Estimates only: a machine-learned model predicted what each named method would give, and no value below is a calculation or measurement. Some random noise has been added.

In this work, the neutral-pair binding energy for the Li_i defect adjacent to Zn substituting for Si in SiGe at the estimated HSE06 level is about 1.8 eV.
Density functional theory with estimated HSE06 puts the trapping energy (energy released when the neutral cluster binds one more neutral interstitial) for the Pt_i defect trapped by a vacancy whose nearest neighbours include three Mg in Si (Fd-3m) at about 2.7 eV.
The estimated HSE06 data give the complex binding energy (sum of the two neutral formation energies minus that of the neutral pair) for interstitial Mn and substitutional Nb on the Ge site side by side in SiGe (F-43m) as about 1.6 eV.
The estimated HSE06 sequential binding energy (energy with which the preformed neutral cluster holds one further neutral interstitial) for an extra Pt atom between lattice sites trapped by a single B3V defect in Ge (Fd-3m) is 4.2 eV.
[estimated HSE06] The interstitial binding energy (relative to the existing neutral cluster and a distant neutral interstitial, positive if bound) for S at an interstitial site bound to a complex of one vacancy and one P on adjoining lattice sites in silicon is 5.28 eV.
For a pair of adjacent defects in SiGe, ordered as zinc blende (the real alloy is random) comprising N substituting for Ge and a single Co atom replacing Si, the estimated HSE06 binding energy (cost of moving the two defects far apart, all species neutral) is 2.0 eV.
The estimated HSE06 number for the defect-pair binding energy of Cl on a host lattice site and one Pd atom in an interstitial position on neighbouring sites in Si (Fd-3m) (remark: all defects neutral) is about 2.0 eV.
Using estimated HSE06, we find that the neutral-state binding energy for Si (Fd-3m) containing the Nb interstitial and the Mo_i defect as nearest neighbours is 0.7 eV.
What does estimated HSE06 give for the stepwise interstitial binding energy of an interstitial Cu atom attached to a complex of one vacancy and two N on adjoining lattice sites in germanium (remark: all defects neutral)? 2.8 eV.
Based on estimated HSE06, the full dissociation energy (cost of separating the cluster into a vacancy and individual dopants, all neutral) for the vacancy-dopant cluster SeSnV in silicon is estimated at about 4.1 eV.
Entry for a complex of Ag substituting for Si and the Sr-on-Si substitution at nearest-neighbour separation in SiGe (F-43m): estimated HSE06 binding energy (separated minus paired, all defects neutral) = 0.9 eV.
With the estimated HSE06 functional, the pair binding strength (energy by which the neutral pair lies below its separate neutral constituents) for one Ru atom in place of a host Si atom and an extra Al atom between lattice sites in adjacent positions in the SiGe (F-43m) lattice works out to 2.5 eV.
The estimated HSE06 result for the binding energy (neutral pair relative to its separate neutral parts, positive if bound) of a complex of As on the Ge sublattice and Br on a host lattice site at nearest-neighbour separation in germanium is 1.3 eV.
Our estimated HSE06 estimate of the pair binding energy (energy of the isolated neutral defects minus that of the neutral pair) for one Ni atom in place of a host Ge atom in the first coordination shell of Ru on the Si sublattice in SiGe, ordered as zinc blende (the real alloy is random) is 0.2 eV.
With the estimated HSE06 functional, the attachment energy (one extra neutral interstitial joining a neutral cluster, positive if bound) for one Na atom in an interstitial position bound to the Mg4V complex in Si works out to 1.8 eV.
Going by estimated HSE06, the total binding energy for the vacancy-dopant cluster BeBi2V in germanium (remark: all defects neutral) should be about 4.19 eV.
For reference, the estimated HSE06 binding energy (neutral pair relative to its separate neutral parts, positive if bound) for In at a site normally held by Ge immediately neighbouring W at an interstitial site in SiGe (F-43m) is about 1.59 eV.
Density functional theory with estimated HSE06 puts the trapping energy (energy released when the neutral cluster binds one more neutral interstitial) for silicon containing interstitial Mo attached to a dopant-vacancy complex of composition P2V at 2.8 eV.
